Surrogate-model predictions

Calculations on cubic tantalum nitride (100) grown on SrSi6N8(100) with estimated r2SCAN+rVV10 (remark: this method failed a lab check: work of separation) yield a W_sep of 2.4 J/m^2.

With estimated r2SCAN+rVV10, we obtain for tantalum dioxide (100) grown on MgBe2N2(0001) (remark: this method failed a lab check: work of separation) a W_sep of 0.9 J/m^2.

Calculations on TmAu(110) grown on palladium silicide (10-10) with estimated r2SCAN+rVV10 yield a W_sep of 3 J/m^2.

Calculations on P63/mmc RhTe(10-11) on Cmcm NiB(111) with estimated r2SCAN+rVV10 yield a W_sep of 2.5 J/m^2.

Calculations on P63/mmc V2GaC(10-10) on P63/mmc PdTe(10-10) with estimated r2SCAN+rVV10 yield a W_sep of 1.2 J/m^2.

With estimated r2SCAN+rVV10, we obtain for rock-salt niobium nitride (100) grown on sodium yttrium sulfide (10-14) (remark: this method failed a lab check: work of separation) a W_sep of 0.8 J/m^2.

With estimated r2SCAN+rVV10, we obtain for ScRh3(110) grown on beryllium carbide (111) (remark: this method failed a lab check: work of separation) a W_sep of 2.8 J/m^2.

With estimated r2SCAN+rVV10, we obtain for P6/mmm ZrB2(10-11) on Pm-3m Na3OCl(100) (remark: this method failed a lab check: work of separation) a W_sep of 1.5 J/m^2.

With estimated r2SCAN+rVV10, we obtain for ruthenium disulfide (100) grown on strontium disulfide (112) a W_sep of 1 J/m^2.

Calculations on chromium(100) grown on zirconium oxysulfide (100) with estimated r2SCAN+rVV10 (remark: this method failed a lab check: work of separation) yield a W_sep of 2.1 J/m^2.

Calculations on vanadium dihydride (111) grown on V3Sb(110) with estimated r2SCAN+rVV10 yield a W_sep of 4 J/m^2.

Calculations on zinc fluoride (100) grown on Na2PtO2(010) with estimated r2SCAN+rVV10 yield a W_sep of 1.1 J/m^2.

Calculations on an iridium(001) coating on Zr-terminated zirconium diboride (0001) (aluminium diboride type) with estimated r2SCAN+rVV10 (remark: this method has passed no lab check, and failed one on pairs that react) yield a W_sep of 6.7 J/m^2.

Calculations on V3S(100) grown on tantalum carbide (100) with estimated r2SCAN+rVV10 yield a W_sep of 2.9 J/m^2.

With estimated r2SCAN+rVV10, we obtain for tungsten disilicide (001) grown on LaRh(010) a W_sep of 2.7 J/m^2.

With estimated r2SCAN+rVV10, we obtain for pentamolybdenum trisilicide (110) grown on trinickel diselenide (01-12) a W_sep of 2.9 J/m^2.